crystal, symmetry, case, functional, remark, result
Mg2Mo5S14Cl2O2, P-1, (1-20) surface, ML-DFT-r2SCAN, -, VBM depth below vacuum 6.01 eV
amorphous Ge16Sb14Nb4S66, -, -, ML-r²SCAN+rVV10, a learned potential made the glass, mass density (ρ) 3.17 g cm⁻³
Y2S3, Cmc21, -, ML-HSEsol, -, ε_inf 5.89
La4GaSiSeS, I4/mmm, -, ML-r²SCAN+rVV10, -, shear modulus G 35.3 GPa
AgAuSe (010), #63, -, ML-RPBE, -, E_ads(C) from RPBE 4.80 eV
bismuth, #166, dilute Ta impurity, ML-r²SCAN+rVV10, -, enthalpy of solution from the pure element 3.18 eV
MnPt2Si, #225, -, ML-DFT-r2SCAN, -, direction-averaged coefficient of linear thermal expansion (CLTE) at 300 K 14.2 ×10⁻⁶ K⁻¹
glassy Ga23As14Te30Se33, -, -, ML-DFT-HSE06, a learned potential made the glass, predicted Eg excluding tail states 1.71 eV
Cs9SmTe6, #87, "samarium–cesium anti-site defect pair, charge: 0", ML-r²SCAN+rVV10, -, formation energy of a close antisite pair 1.30 eV
C24Ca5Li2Pb2Si2, #5, -, ML-DFT-PBEsol, -, bulk resistivity at room temperature 13.1 uOhm cm
Ba2Pt(OH)8, P21/c, -, ML-DFT-r2SCAN, -, predicted energy band gap 3.16 eV
glassy Si0.84Ta0.16O1.106N0.649, -, -, ML-DFT-HSE06, a learned potential made the glass, predicted bandgap with tail states 3.31 eV
Ba4OSb2 (103), #139, -, ML-r²SCAN+rVV10, -, VBM depth below vacuum 2.01 eV
Fm-3m Xe(110)/P4mm BaTiO3(110) stack, -, -, ML-r²SCAN+rVV10 with HSE06 band edges, -, VBO (Xe − BaTiO3) -1.35 eV
HfPd6Ta (10-10), #194, -, ML-DFT-r2SCAN, -, vacuum work function 4.59 eV
O20P3V5, #1, -, ML-r²SCAN+U and HSE06, -, ε_inf 4.13
GeTiZr, #189, -, ML-DFT-r2SCAN, -, bulk resistivity at room temperature 38.9 uOhm cm
interface of AlP0.4375Sb0.5625 with Hg0.3125Zn0.6875S0.4375Te0.5625 on a (001) InP substrate, -, -, ML-HSE06 + SOC, this method failed a lab check, CBO (Hg0.3125Zn0.6875S0.4375Te0.5625 − AlP0.4375Sb0.5625) -0.44 eV
Ta4CN3, R-3m, (10-17) surface, ML-DFT-r2SCAN, -, specific surface energy 1.91 J m⁻²
Pnma TcP3(100)/I4_1/amd CaCrO4(101) stack, -, -, ML-r²SCAN+rVV10 with HSE06 band edges, -, VBO (TcP3 − CaCrO4) 2.59 eV
bilayer Lu2SnCl2, -, -, ML-r²SCAN+rVV10, this method failed a lab check, work of adhesion 0.260 J m⁻²
H14C11O6, #123, -, ML-r²SCAN+rVV10, -, formation energy from the elements -0.40 eV/atom
Fe2Gd2O7 (111), #227, -, an ML model of the study of adsorption in HSE06 (starting from r²SCAN's structures), -, hybrid-DFT (HSE06) adsorption energy for *S 0.08 eV
AuBa2Pd, #11, -, ML-DFT-r2SCAN, -, Drude plasma frequency 3.62 eV